## Ga3PO7(11-20)/ZnGa2O4(111) heterointerface
ML-r²SCAN+rVV10 with HSE06 band edges results
Ec(Ga3PO7) - Ec(ZnGa2O4): 0.24 eV

## PtPdIrRu [P4mm, #99]
ML-r2SCAN results
cohesive energy including spin-orbit coupling: 5.47 eV atom⁻¹

## MgCsBr3 [C2/c, #15]
ML-r²SCAN+U+rVV10 results
estimated Eg^SOC: 4.55 eV

## Ru3V [P63/mmc, #194]
ML-r2SCAN results
elastic stiffness constant C13: 200 GPa